| crystal | functional | remark | separation work [J/m²] |
|---|---|---|---|
| monoclinic La2Si2O7(011) covered by TiO2(110) (P42/mnm) | ML-r2SCAN+rVV10 | this method failed a lab check | 0.85 |
| tetragonal ZrSiSe(001) covered by bcc Mo(111) | ML-r2SCAN+rVV10 | this method failed a lab check | 1.81 |
| cubic PdCu3(111) covered by hexagonal WN(0001) | ML-r2SCAN+rVV10 | this method failed a lab check | 4.86 |
| orthorhombic CsPbBr3(010) covered by rhombohedral YOF(01-12) | ML-r2SCAN+rVV10 | this method failed a lab check | 0.59 |
| SeO3(12-32) (R-3c) covered by hexagonal NiSb(10-11) | ML-r2SCAN+rVV10 | this method failed a lab check | 2.63 |
| fluorite CaF2(111) covered by rhombohedral Ca2AsI(10-14) | ML-r2SCAN+rVV10 | this method failed a lab check | 0.55 |
| hexagonal Pd2Ge(11-21) covered by α-Pt2Si(112) | ML-r2SCAN+rVV10 | this method failed a lab check | 2.81 |
| rhombohedral SrCN2(11-20) covered by trigonal SrZn2P2(0001) | ML-r2SCAN+rVV10 | this method failed a lab check | 0.83 |
| ferroelectric orthorhombic HfO2(100) covered by η′-Cu6Sn5(100) | ML-r2SCAN+rVV10 | this method failed a lab check | 0.72 |
| monoclinic Ga2O3(100) covered by cubic LaSe(100) | ML-r2SCAN+rVV10 | this method failed a lab check | 0.99 |
| orthorhombic Te2SO7(010) covered by skutterudite IrAs3(100), coincidence cell 2 | ML-r2SCAN+rVV10 | this method failed a lab check | 0.18 |
| F-43m CdSe(110) on Fm-3m ZnO(100) | ML-r2SCAN+rVV10 | this method failed a lab check | 0.47 |
| tetragonal Ba4Sb2O(001) covered by cubic Ca(100) | ML-r2SCAN+rVV10 | this method failed a lab check | 0.59 |
| tetragonal ZnF2(101) covered by rhombohedral As(0001), coincidence cell 3 | ML-r2SCAN+rVV10 | this method failed a lab check | 0.32 |
| cubic MgPd(110) covered by fcc Rh(111) | ML-r2SCAN+rVV10 | this method failed a lab check | 3.47 |
| V2Si3(010) (Cmcm) covered by hexagonal Ba4Ta2O9(0001) | ML-r2SCAN+rVV10 | this method failed a lab check | 0.49 |
| tetragonal GeO2(110) covered by rock-salt LiI(110), coincidence cell 2 | ML-r2SCAN+rVV10 | this method failed a lab check | 0.63 |
| Fm-3m Ca(111) on P63/mmc MoSe2(0001) | ML-r2SCAN+rVV10 | this method failed a lab check | 1.05 |
| tetragonal AgGaSe2(101) covered by hexagonal TaSi2(10-10), coincidence cell 2 | ML-r2SCAN+rVV10 | this method failed a lab check | 1.68 |
| orthorhombic PbZrO3(001) covered by ilmenite-type CaSnO3(01-12) | ML-r2SCAN+rVV10 | this method failed a lab check | 2.20 |
| Pnma SrZrO3(001) on Pna21 MgGeN2(010) | ML-r2SCAN+rVV10 | this method failed a lab check | 2.17 |
| cubic RuSi(100) covered by orthorhombic SrSn(111) | ML-r2SCAN+rVV10 | this method failed a lab check | 2.11 |
| rhombohedral RbHoO2(10-11) covered by hexagonal La(0001), coincidence cell 4 | ML-r2SCAN+rVV10 | this method failed a lab check | 0.79 |
| tetragonal Sr2ZnN2(001) covered by monoclinic As2Se3(010), coincidence cell 2 | ML-r2SCAN+rVV10 | this method failed a lab check | 0.68 |
| Fm-3m VN(100) on P3m1 CuScS2(11-20) | ML-r2SCAN+rVV10 | this method failed a lab check | 0.98 |
| cubic BeSe(110) covered by cubic PdCu3(100) | ML-r2SCAN+rVV10 | this method failed a lab check | 1.19 |
| trigonal CuScS2(11-20) covered by cubic TaC(100) | ML-r2SCAN+rVV10 | this method failed a lab check | 1.07 |
| trigonal SrMg2As2(0001) covered by cubic AuZn(111) | ML-r2SCAN+rVV10 | this method failed a lab check | 1.53 |
| P63/mmc Mg(0001) on Pm-3m YAg(111) | ML-r2SCAN+rVV10 | this method failed a lab check | 1.70 |
| orthorhombic TiP2S6(100) covered by cubic SrO(100) | ML-r2SCAN+rVV10 | this method failed a lab check | 0.31 |
| Cmc21 MoP2(010) on Fd-3m Si(110) | ML-r2SCAN+rVV10 | this method failed a lab check | 1.95 |
| cubic CuI(110) covered by hexagonal BN(0001) | ML-r2SCAN+rVV10 | this method failed a lab check | 0.22 |